Estimates, from a fitted model

# ML-estimated band gap [electron-volts]
O₄Pd₃Tl | 0.44
Br₂Hg₃O₂ (Imma) | 2.20
AlCO₃ | 6.28
Pt₀.₂Zr₀.₈Na₂Se₃ | 1.53
BaBr₃K | 6.23
B0.06Ga0.94As | 1.39
Ag₃La₂RbS₅ | 2.37
RbLi0.7K0.3Cl2 (Cmcm) | 7.98
Li2ZnF4 | 8.37
Cs₁.₅₄Cu₀.₆Ti₇.₄O₁₆ | 2.50
Sr2SmGaS5 | 3.02
LuMnO₅V | 1.81
Ag₂CdI₄ | 3.06
CsSbS4.8O1.2 (P21/c) | 2.37
Cl₆Cs₂HgPt | 2.45
BiKTe₂ | 0.58
BaSm2Se4 | 2.14
ClHIn (R-3m) | 3.76
ReTeS0.4Se0.6 (F-43m) | 0.80
In₈O₄.₀₃Te₁₀.₉₇ | 0.88
RbH2Br3O9 (P1) | 5.11
Li₂.₅₃As₀.₅Se₀.₄₇ | 2.43
Gd2.7Tb0.3Mg0.5SiS7 | 2.75
AgSe₆Te₅Y | 0.90
Eu₀.₂Al₀.₈BO₃ | 3.43
Sr2ErAsO6 | 4.49
P1.37Ge0.5225Si0.0275Pt | 0.73
Al₀.₇Ga₀.₃Sb₀.₄₄As₀.₅₆ | 1.47
La₀.₉₇Mn₀.₀₃Se₂ | 1.08
TbOF | 6.40
HK₃S | 3.77
KP₁.₆S₆Ta₀.₄Sb | 2.38